Neural-network predictions for real and hypothetical materials (not calculations).

Compound; Symmetry; Method; Drude plasma frequency [eV]
La8Ir4In; C2/m; ML-DFT (r2SCAN); 2.11